Estimates for ideal, clean interfaces

ML-r²SCAN+rVV10 run on rutile RuO2(110)/orthorhombic Nb3B4(001) junction finished: work of separation = 4.98 J/m2
ML-r²SCAN+rVV10 run on hexagonal KSnAs(10-10)/trigonal MgAl2C2(0001) junction finished: work of separation = 0.59 J/m2
ML-r²SCAN+rVV10 run on cubic LaRh2(110)/monoclinic La2Si2O7(011) junction (remark: this method failed a lab check: work of separation) finished: work of separation = 1.62 J/m2
ML-r²SCAN+rVV10 run on orthorhombic ScGe(111)/trigonal Tm2O2S(0001) junction (remark: this method failed a lab check: work of separation) finished: work of separation = 1.52 J/m2
ML-r²SCAN+rVV10 run on tetragonal TaP(001)/orthorhombic AuSn4(001) junction finished: work of separation = 2.83 J/m2
ML-r²SCAN+rVV10 run on delafossite CuCrO2(1-102)/β-ThCl4(001) junction finished: work of separation = 0.76 J/m2
ML-r²SCAN+rVV10 run on orthorhombic Co2Si(001)/tetragonal HfH2(101) junction finished: work of separation = 3.04 J/m2
ML-r²SCAN+rVV10 run on Fm-3m Ar(100) on Pa-3 FeS2(100) finished: work of separation = 0.19 J/m2